ML-DFT-r2SCAN predicts that trigonal UIn2O6 in P321, #150 has a ν of the strongest IR band of 467 cm-1. ML-r2SCAN+rVV10 and r2SCAN gives rhombohedral Sc18GeTe28 in R3, #146 a ν of the strongest IR band of 176 cm-1. ML-PBEsol+U gives hexagonal PdBaO3 in P63/mmc, #194 a ν of the strongest IR band of 487 cm-1. ML-DFT-r2SCAN predicts that Pb2Fe2O5 in P1 has a ν of the strongest IR band of 464 cm-1. ML-DFT-r2SCAN gives trigonal SrSbAsO6 in P312, #149 a ν of the strongest IR band of 509 cm-1. ML-DFT-r2SCAN gives cubic UMgSr2O6 in Fm-3m, #225 a ν of the strongest IR band of 595 cm-1. ML-DFT-r2SCAN predicts that hexagonal Mg2V2O7 (magnesium pyrovanadate) in P61, #169 has a ν of the strongest IR band of 759 cm-1. ML-DFT-r2SCAN gives YErV2O8 in I-4m2 a ν of the strongest IR band of 785 cm-1.